Machine-learning estimates, not calculations

| Crystal | Method | Remark | Work of separation [J/m²] |
|---|---|---|---|
| Pbam Ti9Se2(010) on Pm-3m TiRu(110) | ML-predicted r2SCAN+rVV10 | - | 3.1 |
| Ca (111) bonded to C-ended Ti3AlC (001) | ML-predicted r2SCAN+rVV10 | this method has passed no lab check, and failed one on pairs that react | 1.6 |
| orthorhombic ScAlN2 (010) [wurtzite (10-10)]/cubic OsSi (100) | ML-predicted r2SCAN+rVV10 | - | 2.6 |
| face-centered cubic Pd (111)/orthorhombic GeAsSe (001) | ML-predicted r2SCAN+rVV10 | this method failed a lab check: work of separation | 1.6 |
| rock-salt NbN (100)/ε-GaSe (0001) | ML-predicted r2SCAN+rVV10 | this method failed a lab check: work of separation | 0.8 |
| cubic KCl (100)/cubic CsBr (110) | ML-predicted r2SCAN+rVV10 | - | 0.2 |
| Pm-3m Ti3AlC(100) on Fm-3m PbS(110) | ML-predicted r2SCAN+rVV10 | this method failed a lab check: work of separation | 1.9 |
| orthorhombic CuSe2 (001)/orthorhombic TiSi (210) | ML-predicted r2SCAN+rVV10 | - | 1.9 |
| orthorhombic NiSi (001)/4H-CdBr2 (0001) | ML-predicted r2SCAN+rVV10 | this method failed a lab check: work of separation | 0.3 |
| P42/mnm RuO2(110) on Ibam Ba2ZnSb2(010) | ML-predicted r2SCAN+rVV10 | this method failed a lab check: work of separation | 1.6 |
| cubic Nb3Sn (111)/CsCl-type HoMg (100) | ML-predicted r2SCAN+rVV10 | - | 2.9 |
| β-Co (111)/cubic BaSnO3 (110) | ML-predicted r2SCAN+rVV10 | this method failed a lab check: work of separation | 2.2 |
| face-centered cubic Al (110)/orthorhombic ZrGeTe4 (010) | ML-predicted r2SCAN+rVV10 | this method failed a lab check: work of separation | 0.5 |
| tetragonal InPS4 (100)/tetragonal BaHI (001) | ML-predicted r2SCAN+rVV10 | - | 0.2 |
| Cmcm CrB(010) on Pnnm RuSb2(110) | ML-predicted r2SCAN+rVV10 | this method failed a lab check: work of separation | 2.7 |
| tetragonal Ba2HfS4 (001)/orthorhombic Sr2Si (100) | ML-predicted r2SCAN+rVV10 | - | 0.9 |
| cubic PbTiO3 (110)/tetragonal BaHfN2 (001) | ML-predicted r2SCAN+rVV10 | - | 0.9 |
| tetragonal TaRu (110)/hexagonal AlN (10-10) | ML-predicted r2SCAN+rVV10 | this method failed a lab check: work of separation | 2.8 |
| rhombohedral B (01-12)/tetragonal AgYTe2 (001) | ML-predicted r2SCAN+rVV10 | - | 1.7 |
| hexagonal Nb3S4 (11-20)/ε-GaSe (0001) | ML-predicted r2SCAN+rVV10 | this method failed a lab check: work of separation | 0.2 |
| Tl(0001) on LaInO3(100) (orthorhombic perovskite structure) | ML-predicted r2SCAN+rVV10 | this method failed a lab check: a work of adhesion's change between two substrates | 0.8 |
| trigonal Ag2F (10-10)/corundum-type Cr2O3 (01-12) | ML-predicted r2SCAN+rVV10 | this method failed a lab check: work of separation | 1.5 |
| rhombohedral HgIn (11-20)/AlB2-type YbSi2 (11-21) | ML-predicted r2SCAN+rVV10 | - | 1.3 |
| Fm-3m Ir(111) on P63/mmc CuAlO2(11-20) | ML-predicted r2SCAN+rVV10 | this method failed a lab check: work of separation | 1.8 |
| γ-Ni (111)/cubic SiGe (110) | ML-predicted r2SCAN+rVV10 | this method failed a lab check: work of separation | 3.3 |
| tetragonal MoO2 (101)/orthorhombic SiSe2 (100) | ML-predicted r2SCAN+rVV10 | this method failed a lab check: work of separation | 0.4 |
| cubic NiMnSb (111)/trigonal CaO2H2 (0001) | ML-predicted r2SCAN+rVV10 | this method failed a lab check: work of separation | 1 |
| Fd-3m LaNi2(100) on I-42d SiO2(100) | ML-predicted r2SCAN+rVV10 | this method failed a lab check: work of separation | 2.8 |
| hexagonal PtSn (10-10)/tetragonal Sr2TiO4 (110) | ML-predicted r2SCAN+rVV10 | this method failed a lab check: work of separation | 0.7 |
| tetragonal MgF2 (110)/tetragonal Ba2ZnN2 (110) | ML-predicted r2SCAN+rVV10 | - | 0.6 |
| cubic CdSe (100)/cubic CaS (100) | ML-predicted r2SCAN+rVV10 | - | 0.5 |
| α-V3S (110)/cubic FeRh (100) | ML-predicted r2SCAN+rVV10 | - | 3.8 |